Machine-learning estimates, not calculations

At the ML-predicted HSE level, the Cᵢ-Naᵢ complex in zinc-blende ZnS (F-43m, #216) (remark: shallow levels aren't counted) shows a donor ionization energy (1+/0) of 1.4 eV.
At the surrogate HSE level, the As_Si-Pd_Si complex in diamond cubic Si (remark: shallow levels aren't counted) shows an Ec − ε(0/1-) of 0.12 eV.